Compound; Space group; System; Theory; Dissolution energy from the elemental solute [eV]
Ta; Im-3m; dilute Si solute; ML-r2SCAN; -0.68